{"compound": "hexagonal GaNpS2", "space_group": "P6_3/mmc", "method": "ML-r²SCAN+rVV10", "energy separation to the next conduction band of the same spin [eV]": 0.04}
{"compound": "ULu2O6F2", "space_group": "P-3m1", "method": "ML-r²SCAN+rVV10", "energy separation to the next conduction band of the same spin [eV]": 0.14}
{"compound": "monoclinic Ag2PuO4", "space_group": "C2/m", "method": "ML-DFT-r2SCAN", "energy separation to the next conduction band of the same spin [eV]": 0.07}
{"compound": "CsCr2PaO8", "space_group": "I-4m2", "method": "ML-DFT-r2SCAN", "energy separation to the next conduction band of the same spin [eV]": 0.06}
{"compound": "monoclinic GaMoO3", "space_group": "C2/c", "method": "ML-r²SCAN+U", "energy separation to the next conduction band of the same spin [eV]": 1.13}
{"compound": "triclinic Sc6CrGe2S14", "space_group": "P1", "method": "ML-DFT-r2SCAN", "energy separation to the next conduction band of the same spin [eV]": 0.18}
{"compound": "Ni6SiO8", "space_group": "Fm-3m", "method": "ML-r²SCAN+U", "energy separation to the next conduction band of the same spin [eV]": 0.11}
{"compound": "Ge16H20CoN14S2", "space_group": "P-1", "method": "ML-r²SCAN+rVV10", "energy separation to the next conduction band of the same spin [eV]": 0.45}
{"compound": "trigonal KCdVCl6", "space_group": "P312", "method": "ML-r²SCAN+U+rVV10", "energy separation to the next conduction band of the same spin [eV]": 1.40}
{"compound": "monoclinic MgRu2Mo2O8Cl2", "space_group": "C2/m", "method": "ML-r²SCAN+U", "energy separation to the next conduction band of the same spin [eV]": 0.03}
{"compound": "monoclinic CuCoCl5", "space_group": "C2/m", "method": "ML-r²SCAN+U", "energy separation to the next conduction band of the same spin [eV]": 0.11}
{"compound": "monoclinic Ca6V4Ni3O18", "space_group": "P2", "method": "ML-r²SCAN+U", "energy separation to the next conduction band of the same spin [eV]": 0.01}